{"formula": "ZrGa on AlN(10-10)", "xc": "ML-r2SCAN with HSE06 band edges", "remark": "this method failed a lab check", "barrier height Φ_Bp [eV]": 3.12}
{"formula": "AuCu/germanium(110) stack", "xc": "ML-r2SCAN with HSE06 band edges", "remark": "this method failed a lab check", "barrier height Φ_Bp [eV]": 0.03}
{"formula": "Ni5Ga3/β-Ga2O3(100) stack", "xc": "ML-r2SCAN with HSE06 band edges", "remark": "this method failed a lab check", "barrier height Φ_Bp [eV]": 3.76}
{"formula": "TaNi3/boron arsenide (110) stack", "xc": "ML-r2SCAN with HSE06 band edges", "remark": "this method failed a lab check", "barrier height Φ_Bp [eV]": 0.34}
{"formula": "TaPd2/gallium arsenide (110) stack", "xc": "ML-r2SCAN with HSE06 band edges", "remark": "this method failed a lab check", "barrier height Φ_Bp [eV]": 0.63}
{"formula": "PtSi on GaN(10-10)", "xc": "ML-r2SCAN with HSE06 band edges", "remark": "this method failed a lab check", "barrier height Φ_Bp [eV]": 2.32}
{"formula": "AuIn2/aluminum nitride (000-1) stack", "xc": "ML-r2SCAN with HSE06 band edges", "remark": "this method failed a lab check", "barrier height Φ_Bp [eV]": 2.19}
{"formula": "Nb6C5/zinc telluride (001) stack", "xc": "ML-r2SCAN with HSE06 band edges", "remark": "this method failed a lab check", "barrier height Φ_Bp [eV]": 0.76}